{"formula": "non-crystalline hafnium aluminum oxynitride (Al/(Hf+Al) = 0.5, N/(N+O) = 0.2)", "xc": "ML-r²SCAN+rVV10", "remark": "a learned potential made the glass", "mean cation coordination number": 5.30}